| compound | symmetry | case | functional | remark | result |
|---|---|---|---|---|---|
| orthorhombic Ca₃Cu₂Si₃ | Cmcm | - | ML-r2SCAN, quasi-harmonic to first order | - | direction-averaged linear expansion coefficient αL(300 K) computed with the r2SCAN functional 15 ppm/K |
| face-centered cubic Zn | - | dilute Nb impurity | ML-r2SCAN | - | impurity solution energy relative to its pure element 0.3 eV |
| trigonal TlGaMo₂O₈ | P3̄m1 | - | ML-r2SCAN | - | shear modulus 24 GPa |
| Nd2MgCrO6 | P21/c | - | ML-r2SCAN | without LO-TO splitting | ω_max(Γ) 697 cm-1 |
| amorphous Ge71Fe21Bi8 oxide | - | - | ML-r2SCAN+rVV10 | a learned potential made the glass | material density 4.3 g cm⁻³ |
| monoclinic SrGeN₂ | C2/c | - | ML-HSE06 | - | electronic dielectric constant 4.7 |
| NiPb on amorphous ZrO2 | - | - | ML-r2SCAN | a learned potential made the glass | unrelaxed work of separation 0.2 J m⁻² |
| hexagonal Si₂Te₃SeO₁₂ | P6₃/mmc | F replacing O | ML-r2SCAN with HSE06 band edges | further charges may be stable | charge-state transition level (0/-1) referenced to the VBM 3.0 eV |
| cubic Fe₃ZnS₄ | P4̄3m | - | ML-r2SCAN+U and PBEsol+U | - | electronic dielectric constant 8 |
| Y24Ga4Cu15Pd11 | Cmmm | - | ML-r2SCAN | - | predicted energy gap 0.0 eV |
| hexagonal Ba₅PdAs₂ | P6₃/mmc | - | ML-r2SCAN+rVV10 | - | ΔEf -0.9 eV per atom |
| monoclinic Y₂FeAlO₆ | P2₁/c | - | ML-HSE06 | - | electronic dielectric constant 4.3 |